formula	space group	case	theory	remark	result
PdTeO4	P21/c	-	ML-hybrid DFT (HSE06)	-	predicted electronic band gap 1.32 eV
HfPdIn	P-62c	-	ML-DFT (r2SCAN)	-	ħω_p 1.71 eV
Y2CoPtZn	Imm2	-	ML-DFT (r2SCAN)	-	ħω_p 3.14 eV
Ba3Bi2CdO9	P-3m1	-	ML-DFT (r2SCAN)	-	elastic shear modulus 60 GPa
Li5YPaNbO9	P2_1	oxygen-site vacancy, in the growth regime where the defect forms most readily	ML-r2SCAN with HSE06 band edges	further charges may be stable	formation energy with the Fermi level at midgap -0.47 eV
monolayer α-In2Se3 (tetrahedral In down) on Mo(111)	-	-	ML-r2SCAN+rVV10	-	work of adhesion W_adh for rigid separation 4.82 J/m2
BeSiSbP	Cc	-	ML-hybrid DFT (HSE06)	-	electronic part of the relative permittivity (εel) 10.3
Ca8Ta7GeO24	I4/m	-	ML-hybrid DFT (HSE06)	-	predicted electronic band gap 0.00 eV
GaAs0.125Sb0.875/In0.4375Ga0.5625As on In0.625Al0.375As(001)	-	-	ML-HSE06 + spin-orbit coupling	this method failed a lab check	conduction band offset Ec(second layer) − Ec(first layer) -0.72 eV
PtHfO4	P2/m	-	ML-DFT (r2SCAN)	-	electronic part of the relative permittivity at the r²SCAN level 6.47
RbNbO3	P63/mmc	-	ML-DFT (r2SCAN)	-	predicted electronic band gap 2.30 eV
NbSnO4	C2/m	-	ML-r2SCAN+U	-	effective mass of electrons 1.65 mₑ
film of Pd2Si(11-21) (P-62m) on MnO(100) (Fm-3m)	-	-	ML-r2SCAN+rVV10 with HSE06 band edges	this method failed a lab check	Schottky barrier height for electrons 1.45 eV
Cu2GeSiO6	Pmmn	-	ML-r2SCAN+U	-	incompressibility 54 GPa
BaTiO3–Sr0.5Ba0.5TiO3 heterointerface, strained to CaZr0.75Ti0.25O3 (001)	-	-	an ML model of a dielectric-dependent hybrid + spin-orbit coupling	this method failed a lab check	conduction band offset Ec(second layer) − Ec(first layer) 0.07 eV
a-Ti0.5Y0.5O1.07N0.46/GaN heterojunction	-	-	ML-r2SCAN with hybrid band edges	a learned potential made the glass; this method failed a lab check	conduction-edge offset (insulator relative to the semiconductor) 0.68 eV
HgTiMoO6	Pbcn	-	ML-r2SCANh	-	electronic part of the relative permittivity (εel) 5.51
Y3BS2	Fddd	(010)-oriented surface	ML-DFT (r2SCAN)	-	surface energy 0.87 J/m2
Lu2Bi3Sb9Te9Se15	I-4	-	ML-hybrid DFT (HSE06)	-	predicted electronic band gap 0.94 eV
K3AgO	Pm-3m	(210)-oriented surface	ML-DFT (r2SCAN)	-	surface energy 0.27 J/m2
Fe(110)/CeO2(111) interface	-	-	ML-r2SCAN+rVV10 with HSE06 band edges	-	Schottky barrier height for electrons 0.72 eV
Mg(0001)/corundum-type Al2O3(01−12) interface	-	-	ML-r2SCAN+rVV10 with HSE06 band edges	-	Schottky barrier height for electrons 3.18 eV
Y2(CN2)NCl	Cmmm	-	ML-DFT (r2SCAN)	-	ΔEf -1.60 eV atom⁻¹
MgTe(11-20) (P6_3mc) covered by Lu2Si2O7(010) (C2/m)	-	-	ML-r2SCAN+rVV10	this method failed a lab check	separation work 1.05 J/m2
zirconia	P2_1/c	yttrium substitutional on zirconium	ML-PBE0	further charges may be stable	ε(0/1-) − Ev 0.87 eV
61TiO2-39SiO2 glass (mol%)	-	-	an ML model of a learned potential	-	density 3.23 g cm⁻³
Zn2TeSe	Cm	interstitial H, in the growth that favours it most	ML-r2SCAN+rVV10 with HSE06 band edges	further charges may be stable	formation energy with the Fermi level at midgap 2.13 eV
Ge20In20P10Se50 glass	-	-	ML-DFT (r2SCAN)	a learned potential made the glass	low-frequency dielectric constant 18.9
LiTlBr4	P2_1/c	(10-2)-oriented surface	ML-r2SCAN+rVV10	-	surface energy 0.16 J/m2
CuZn2PtTe4	P-3m1	-	ML-DFT (r2SCAN)	without LO-TO splitting	maximum zone-center phonon frequency (no LO-TO splitting) 202 1/cm
monolayer WSi2N4 on TaN(100)	-	-	ML-r2SCAN+rVV10 with HSE06 band edges	this method failed a lab check	Schottky barrier height for electrons 0.09 eV
zinc tin phosphide	I-42d	neutral zinc-site vacancy, Zn-rich chemical potentials	ML-DFT (r2SCAN)	-	formation enthalpy 3.30 eV